Approximate values from a learned model for materials that may not exist.

We ran ML-PBE0 on C₁₆H₁₆N₂O₂Pd (#14) and found that its high-frequency relative permittivity is 2.9.